| Crystal | Symmetry | Method | Width of the largest phonon bandgap [cm-1] |
|---|---|---|---|
| Hf<sub>2</sub>TaN<sub>2</sub> | No. 166 | ML-r2SCAN | 224 |
| BaCaInF7 | C2/c | ML-r2SCAN | 11 |
| Hf<sub>4</sub>TeO<sub>7</sub> | No. 216 | ML-r2SCAN | 20 |
| ScCrF<sub>6</sub> | No. 148 | ML-r2SCAN+U | 66 |
| K3Tl3In2Bi4S12 | R3m | ML-r2SCAN+rVV10 | 7 |
| Pd7Sr | C2/m | ML-r2SCAN | 2 |
| AuCuMgSnSe<sub>4</sub> | No. 82 | ML-r2SCAN+rVV10 | 38 |
| CuPdTeO<sub>6</sub> | No. 163 | ML-r2SCAN+U | 81 |
| SrEuGaSnN | No. 11 | ML-r2SCAN | 219 |
| Ni<sub>4</sub>AsIr<sub>3</sub>Pt<sub>4</sub>Rh<sub>4</sub> | No. 59 | ML-r2SCAN | 0 |
| Rb7Cd3Br13 | I4/mcm | ML-r2SCAN+rVV10 | 32 |
| BaAu<sub>2</sub>SnSeTe<sub>3</sub> | No. 1 | ML-r2SCAN+rVV10 | 26 |
| Cd<sub>4</sub>PdO<sub>6</sub> | No. 167 | ML-r2SCAN | 32 |
| SrAg<sub>2</sub>Si<sub>2</sub> | No. 139 | ML-r2SCAN | 125 |
| InFe<sub>64</sub> | No. 215 | ML-r2SCAN | 0 |
| Sr<sub>3</sub>Be<sub>3</sub>Zn<sub>7</sub>S<sub>13</sub> | No. 164 | ML-r2SCAN | 83 |